Surrogate-model predictions

At the ML-estimated HSE06 level, a Va_O-N_i pair in monoclinic hafnia shows a binding energy (positive if they attract) (v_O(0) + N_i(-3) → v_O–N_i(-3)) of 1.01 eV.
At the surrogate HSE06 level, Ge on In's site next to interstitial H in InGaZnO4 in P2/m (an ordered alloy) shows a binding energy (positive if they attract) (between neutral defects) of -0.18 eV.
At the ML-estimated HSE06 level, Cu on Ge's site next to Zr on Ge's site in alpha-quartz GeO2 in P3121 (remark: shallow levels aren't counted) shows a transition level above valence band (-2/-3) of 4.14 eV.
According to ML-HSE06, Mo migration by the interstitial mechanism in ZnO in P63mc (wurtzite, charge +4) has a migration barrier of 1.4 eV.
According to ML-predicted HSE06, a La_Mg-Sn_Mg pair in magnesia has a binding energy (positive if they attract) (La_Mg(+1) + Sn_Mg(-1) + e⁻ → La_Mg–Sn_Mg(-1)) of 0.94 eV.
According to ML-HSE06, S on C's site next to W on Si's site in 4H-SiC in P63mc (remark: shallow levels aren't counted) has a transition level above valence band (+3/+2) of 0.54 eV.
According to ML-estimated HSE06, a vacancy of Si next to interstitial C in zinc-blende SiGe in F-43m (an ordered alloy) has a binding energy (positive if they attract) (v_Si(0) + C_i(0) → v_Si–C_i(0)) of 2.43 eV.
According to surrogate r²SCAN, helium diffusing interstitially in rock-salt titanium monocarbide has a migration barrier of 0.97 eV.
According to ML-HSE06, a P_Zr-Te_O pair in baddeleyite (zirconium dioxide) has a binding energy (positive if they attract) (between neutral defects) of 1.62 eV.
According to surrogate HSE06, La on Y's site next to interstitial F in cubic Y2O3 in Ia-3 has a binding energy (positive if they attract) (Fermi level at mid-gap) of 0.22 eV.
According to surrogate HSE06, a Sn_Si-Na_i pair in beta-silicon nitride has a binding energy (positive if they attract) (Sn_Si(0) + Na_i(+1) → Sn_Si–Na_i(+1)) of 0.14 eV.
According to ML-predicted HSE06, an Ag_Ca-In_Ca pair in fluorite calcium fluoride (remark: shallow levels aren't counted) has a transition level below conduction band (+1/0) of 7.57 eV.
At the ML-HSE06 level, Ga on La's site next to a vacancy of O in hexagonal La2O3 in P-3m1 shows a binding energy (positive if they attract) (Ga_La(-2) + v_O(0) → Ga_La–v_O(-2)) of 0.59 eV.
According to ML-estimated r²SCAN, tin diffusing interstitially in corundum aluminum oxide (q = +2) has a migration barrier of 2.63 eV.
At the estimated HSE06 level, a Sn_Si-Zr_Si pair in zircon-type hafnium orthosilicate shows a binding energy (positive if they attract) (between neutral defects) of -0.05 eV.
According to surrogate HSE06, Cd on Al's site next to a vacancy of Al in wurtzite AlN in P63mc (remark: shallow levels aren't counted) has a transition level above valence band (-3/-4) of 3.5 eV.